# A fitted model's guesses

triclinic Ni7Al12 in P-1 | ML-r2SCAN meta-GGA | room-temperature resistivity: 10 uOhm cm